| crystal | theory | ΦBn [eV] |
|---|---|---|
| Pd (001)/GaN (11−20) interface | ML-r²SCAN+rVV10 with HSE06 band edges | 1.63 |
| Pt3Sn(111) on CaWO4(001) (scheelite structure) | ML-r²SCAN+rVV10 with HSE06 band edges | 1.61 |
| TiAl (101)/PbWO₄ (001) interface | ML-r²SCAN+rVV10 with HSE06 band edges | 1.09 |
| Au (111)/MgSiN₂ (100) interface | ML-r²SCAN+rVV10 with HSE06 band edges | 3.67 |
| TiAl (101)/MgTiO₃ (10−14) interface | ML-r²SCAN+rVV10 with HSE06 band edges | 0.79 |
| CuPd(110) on SrMoO4(112) (scheelite structure) | ML-r²SCAN+rVV10 with HSE06 band edges | 1.37 |
| Rh (001)/ThO₂ (111) interface | ML-r²SCAN+rVV10 with HSE06 band edges | 2.83 |
| K (110)/BeO (10−10) interface | ML-r²SCAN+rVV10 with HSE06 band edges | 3.49 |
| Li (110)/CaF₂ (110) interface | ML-r²SCAN+rVV10 with HSE06 band edges | 1.92 |
| Sr (111)/α-cristobalite-type SiO₂ (101) interface | ML-r²SCAN+rVV10 with HSE06 band edges | 1.86 |
| TiN (001)/Ta₃N₅ (110) interface | ML-r²SCAN+rVV10 with HSE06 band edges | 0.24 |
| Ru(0001) on YF3(001) (β-YF3 structure) | ML-r²SCAN+rVV10 with HSE06 band edges | 4.31 |
| NiAl (110)/β-gallia-type Ga₂O₃ (100) interface | ML-r²SCAN+rVV10 with HSE06 band edges | 0.29 |
| CuPd (110)/LiNbO₃ (11−20) interface | ML-r²SCAN+rVV10 with HSE06 band edges | 1.13 |
| Pt (001)/Na₂O (111) interface | ML-r²SCAN+rVV10 with HSE06 band edges | 2.57 |
| Ir (111)/LaPO₄ (010) interface | ML-r²SCAN+rVV10 with HSE06 band edges | 4.26 |